| Formula | Space group | Case | Theory | E_f [eV] |
|---|---|---|---|---|
| orthorhombic CaGaRh | Pnma | neutral Rh vacancy (V(Rh)), rhodium-rich environment | ML-r2SCAN meta-GGA | 1.61 |
| orthorhombic Al₈Dy₇Y | Cmcm | neutral Dy vacancy (V(Dy)), dysprosium-rich environment | ML-r2SCAN meta-GGA | 2.10 |
| CsTbCdSe3 | Cmcm | neutral Se vacancy, Se-rich | ML-r2SCAN+rVV10 | 2.77 |
| monoclinic CdIn₂S₅Y₂ | C2 | neutral S vacancy (V(S)), sulfur-rich environment | ML-r2SCAN+rVV10 | 3.22 |
| tetragonal BaN₂Th | P4/mmm | neutral N vacancy (V(N)), nitrogen-rich environment | ML-r2SCAN meta-GGA | 2.46 |
| Sr2GaN | Pnma | neutral N vacancy, N-rich | ML-r2SCAN meta-GGA | 1.71 |
| rhombohedral C₃Li₂N₆Si | R3̄c | neutral N vacancy (V(N)), nitrogen-rich environment | ML-r2SCAN meta-GGA | 2.95 |
| orthorhombic Hf₂MgTi₂ | Cmmm | neutral Mg vacancy (V(Mg)), magnesium-rich environment | ML-r2SCAN meta-GGA | 1.88 |